Estimates, from a fitted model

ML-estimated elastic constant c13 [GPa]:
Hf3Si: 81
HgSiF6: 27.7
Ho3Zr6Ge6Ir2Ru6: 111
Zr0.2Ti0.8: 70
H1.25F0.75: 4.97
BaPd0.95Gd0.05Ge3: 54
SrICl: 20.9
SiGe0.2Sn0.8: 45.9
SO: 5.2
ScI3: 7.5
HoFe2CB2: 105
YFe2As2C: 65
K2SrO2: 25.5
K2RbGdP2O8: 34.0
NiZn2 [P63/mmc]: 80
LiLa2TaI6O21: 25.2
CsSc2Rh2As2: 33.9
PbS2: 36.2
Cs0.25Rb1.75PdC2: 11.0
Mg2Re: 46.0
Co2SiGeO6: 90
F1.96Br0.04: 3.80